Output of a DFT surrogate for materials that may not exist:

* hexagonal KHf₄BO₂ (space group P6̄m2): ML-DFT-r2SCAN bulk modulus B 118 GPa